Machine-learning estimates, not calculations

ML-predicted hybrid DFT (HSE06) predicts that the Ba_Al–N_O complex in alpha-aluminum(III) oxide has a binding energy (Ba_Al (q = -1) + N_O (q = 0) -> (Ba_Al–N_O) (q = -1), positive if bound) of 0.38 eV.